1. Ti4W6O25 (space group I-4): ML-r2SCAN+U plasma frequency 1.2 eV
2. RuSbTe (space group P2_1/c, #14), F_{Te} defect, in the growth limit that most favours this defect: ML-r2SCAN with HSE06 band edges (remark: further charges may be stable) formation energy with Fermi level in mid gap 2.4 eV
3. crystalline Ta3TiN4/a-ZrO2 interface: ML-DFT (r2SCAN) (remark: a learned potential made the glass) unrelaxed work of separation 1.9 J/m²
4. rock-salt KF(100) deposited on tetragonal CuAlSe2(110): ML-r2SCAN+rVV10 with HSE06 band edges valence offset (film less substrate) -3.3 eV
5. Cmcm LaRh(010) on Fm-3m K2O(111): ML-r2SCAN+rVV10 with HSE06 band edges (remark: this method failed a lab check) electron barrier 0.5 eV
6. monoclinic Y2SiO5(20-1) covered by cubic ZnGa2O4(110): ML-r2SCAN+rVV10 (remark: this method failed a lab check) work of separation 1.7 J/m²
7. melt-quenched amorphous Al0.54Si0.46OxNy (N/(N+O) = 0.1): ML-r2SCAN+rVV10 (remark: a learned potential made the glass) formation energy -2.8 eV/atom
8. GaPt/a-Al2O3 interface, with 2 O/nm² at the interface: ML-DFT (r2SCAN) (remark: a learned potential made the glass) unrelaxed work of separation 2.0 J/m²
9. VAsO4 (space group Pnna), (010) surface: ML-DFT (r2SCAN) adsorption energy of H2O by r2SCAN -0.6 eV
10. orthorhombic Ru4Si3(010)/cubic Mg2Ge(110) stack: ML-r2SCAN+rVV10 with HSE06 band edges (remark: this method failed a lab check) electron barrier 0.1 eV
11. MoSSe monolayer (Se side down) supported on Pb(100): ML-r2SCAN+rVV10 unrelaxed work of separation 0.4 J/m²
12. melt-quenched amorphous Hf0.82Ga0.18O1.91: ML-DFT (r2SCAN) (remark: a learned potential made the glass) static dielectric constant 18
13. CsOsO3N (space group Pnma, #62): ML-DFT (r2SCAN) predicted band gap 3.6 eV
14. film of Ca(111) on YF3(111) (β-YF3 structure): ML-r2SCAN+rVV10 with HSE06 band edges electron barrier 2.4 eV
15. C15H14Os2O (space group P-1, #2): ML-r2SCAN+rVV10 hole mass 16 m_e
16. YCoZn2 (space group Cmcm, #63): ML-DFT (r2SCAN) bulk modulus 83 GPa
17. TiZr3Re6Zn2 (space group P3m1, #156): ML-r2SCAN, quasi-harmonic to first order mean linear thermal expansion at 300 K by r2SCAN 6 10⁻⁶/K
18. AcIn3S6 (space group P2_1/m, #11): ML-r2SCAN+rVV10 predicted band gap 1.5 eV
19. Li2Si2S5 (space group Pmm2): ML-r2SCAN+D4 bulk modulus 31 GPa
20. cubic Laves phase YPt2(111)/hexagonal MoTe2(0001) stack: ML-r2SCAN+rVV10 with HSE06 band edges (remark: this method failed a lab check) electron barrier 0.4 eV
21. rhombohedral Ga2O3(01-12) deposited on cubic MnS(100): ML-r2SCAN+rVV10 with HSE06 band edges valence offset (film less substrate) -2.7 eV
22. ZnS2O5 (space group P-42m, #111): ML-hybrid DFT (HSE06) electronic permittivity 2.7
23. ZnCd2F6 (space group Cm, #8): ML-r2SCAN+rVV10 (remark: without LO-TO splitting) highest zone-center phonon 477 cm⁻¹
24. Y10Zn4SiSn (space group Amm2, #38): ML-DFT (r2SCAN) phonon-limited resistivity at 300 K 181 μΩ cm
25. NaYGeO4 (space group Pnma): ML-DFT (r2SCAN) (remark: without LO-TO splitting) highest zone-center phonon 831 cm⁻¹
26. NaNiBiO4 (space group P4_122, #91), (001) slab: ML-DFT (r2SCAN) surface energy 0.8 J/m²
27. amorphous SiO2/HfO2 gate stack with 3.6×10¹⁴ cations/cm² in its 50% C–50% Ca oxide dipole layer: ML-DFT (r2SCAN) (remark: a learned potential made the glass; this method failed a lab check; the HfO2 is largely crystalline) threshold shift -0.77 V
28. HfRhGe (space group F-43m): ML-DFT (r2SCAN) formation energy -0.8 eV per atom
29. melt-quenched amorphous Ta2O5-SiO2-ZrO2 (38.8 mol% SiO2 and 17.3 mol% ZrO2, balance Ta2O5): ML-r2SCAN+rVV10 (remark: a learned potential made the glass) Young's modulus 84 GPa
30. TlBi7Ge6O24 (space group R3, #146): ML-r2SCAN+rVV10 predicted band gap 2.8 eV
31. RbZrS2F (space group P21/m), S on F's site, in the growth that favours it most: ML-r2SCAN with HSE06 band edges (remark: further charges may be stable) formation energy with Fermi level in mid gap 1.0 eV
32. SnS monolayer supported on Al(111): ML-r2SCAN+rVV10 unrelaxed work of separation 0.5 J/m²